# Estimates from a network trained on simulations for known or invented materials (not calculations)

Ti$_5$Pt (P4/mmm, tetragonal); ML-DFT (r2SCAN); K$_0$: 134 GPa
La$_{12}$W$_{11}$F$_{36}$ (P1, triclinic); ML-r2SCAN+U; K$_0$: 68 GPa
TaRhIrGa (Pmmm, orthorhombic); ML-DFT (r2SCAN); K$_0$: 259 GPa
Ag$_2$CuSnTe$_4$ (I$\bar{4}$2m, tetragonal); ML-r2SCAN+rVV10; K$_0$: 51 GPa